Calculated results with some random noise added

* β-silicon nitride (P6_3/m), carbon–aluminum defect pair (CSi–AlSi): approximate HSE06 complex binding energy (positive = bound) for Fermi energy at mid-gap 0.26 eV